## amorphous Nb0.7Zr0.3O2.2 on monolayer WSe2
ML-r2SCAN with hybrid band edges results
remark: a learned potential made the glass; this method failed a lab check
ΔEc (insulator relative to the semiconductor): -0.19 eV